Surrogate-model predictions

At the ML-predicted r²SCAN+rVV10 level, a film of cubic calcium(111) on tetragonal Ba2HfS4(110) (remark: this method failed a lab check: work of separation) shows a work of separation W_sep of 1.18 J/m^2.